# A fitted model's guesses for possibly hypothetical materials

Calculations on triclinic Pb3Fe2F12 in P-1, no. 2 with ML-DFT-HSE06 yield a clamped-ion dielectric permittivity ε(∞) of 3.00.
Calculations on Bi on Nb's site in Ba3MgNb2O9 in P-3m1 (in the growth that favours it most) with ML-r²SCAN with HSE06 band edges (remark: further charges may be stable) yield a formation energy with the Fermi level at midgap of 0.33 eV.
With ML-r²SCAN+rVV10, we obtain for trigonal BaTh4BiTe4 in P-3m1, no. 164 an estimated electronic band gap of 0.00 eV.
Calculations on CdCl2(0001) deposited on PdS(001) with ML-r²SCAN+rVV10 (remark: this method failed a lab check) yield a work of separation W_sep of 0.27 J/m2.
With ML-r²SCAN+rVV10, we obtain for the (103) surface of tetragonal MgBeSn2N4 in I-42m, no. 121 a surface formation energy of 2.13 J/m2.
Calculations on orthorhombic Bi3B5O12 in Pnma, no. 62 with ML-DFT-HSE06 yield an estimated electronic band gap of 4.82 eV.
With ML-r²SCAN with HSE06's shift, we obtain for amorphous Ti67Bi16Si10Al7 oxide (remark: a learned potential made the glass; this method failed a lab check) an estimated optical band gap (Tauc) of 3.91 eV.
With ML-r²SCAN+rVV10, we obtain for Im-3m Ta(110) on F-43m CuI(110) (remark: this method failed a lab check) a work of separation W_sep of 1.90 J/m2.